Machine-learning estimates, not calculations

estimated HSE06 gives a N_i interstitial beside Ga substituting for C in 4H-SiC (P63mc) a binding energy associated with Ga_C(0) + N_i(0) → Ga_C–N_i(0) of 1.21 eV.

ML-estimated HSE06 predicts that Mo on Hf's site next to Zr on Hf's site in monoclinic HfO2 (P21/c) has a binding energy (positive if they attract) (Mo_Hf(-1) + Zr_Hf(0) → Mo_Hf–Zr_Hf(-1)) of -0.03 eV.

estimated HSE06 gives a complex of a monovacancy and a substitutional vanadium impurity in diamond cubic Si an E_bind (Fermi energy at the valence band edge, energy released on pairing) of 1.16 eV.

ML-HSE06 gives calcium at a zirconium site next to a lithium atom at an interstitial site in Hf0.5Zr0.5O2 in hafnia's polar orthorhombic form, with Hf and Zr in alternate (001) planes a complex binding energy, Ca_Zr(-2) + Li_i(+1) → Ca_Zr–Li_i(-1) of 0.55 eV.

ML-predicted HSE06 predicts that a nearest-neighbor pair of arsenic substituting for nitrogen and substitutional arsenic on the nitrogen sublattice in wurtzite AlN has a binding energy of the +3 complex of 0.98 eV.

surrogate HSE06 predicts that the complex formed by a substitutional vanadium dopant and a substitutional Mg dopant in Ge (germanium) has an E$_b$ (neutral pair from neutral constituents, energy cost of separating the pair) of 1.7 eV.

ML-estimated HSE06 gives a F atom occupying a N site paired with a N atom at an interstitial site in wurtzite GaN (P63mc) a binding energy, neutral complex from neutral partners of 2.71 eV.

surrogate HSE06 predicts that a complex of lithium in place of one lanthanum atom and a selenium atom occupying an oxygen site in A-La2O3 has a binding energy (positive if they attract) (between neutral defects) of 2.9 eV.